formula  symmetry  case  theory  remark  result
triclinic DyYSICl2  P-1  -  ML-r2SCAN  -  high-frequency dielectric constant ε_∞ 5.0
TiSi2-type RuAl2  -  Al–Ru exchange defect, charge: 0  ML-r2SCAN  -  ΔE for site exchange of a nearby atom pair 4.5 eV
amorphous SiSrAlOx (Si:Sr:Al = 83:9:8)  -  -  ML-r2SCAN  a learned potential made the glass  ε(0) 5.0
Ni3Ru  Fm-3m  (100) surface  ML-PBEsol  -  work function 4.9 eV
orthorhombic AgBaSbO4  Fdd2  -  ML-r2SCAN  -  shear modulus μ 21 GPa
orthorhombic CaGe  Cmcm  point defect v_Ca^{×}, in the calcium-rich limit  ML-r2SCAN  -  formation enthalpy 2.2 eV
Ba2ZnN2 (110) [I4/mmm]/BaSnO3 (100) [Pm-3m]  -  -  ML-r2SCAN+rVV10 with HSE06 band edges  -  ΔE_v (film relative to the substrate) 2.0 eV
titanite (CaTiSiO5)  C2/c  point defect Ge_Si, Δμ at the growth limit of lowest defect ΔH_f  ML-r2SCAN with HSE06 band edges  further charges may be stable  formation energy for E_F in the middle of the band gap 0.3 eV